ThH2-structured diplatinum silicide (100) covered by rhodium(111) | ML-r2SCAN+rVV10 (remark: this method failed a lab check) | work of separation 3.90 J/m²
B-terminated aluminium diboride-structured yttrium diboride (0001) covered by CuZn(110) | ML-r2SCAN+rVV10 (remark: this method failed a lab check) | work of separation 3.89 J/m²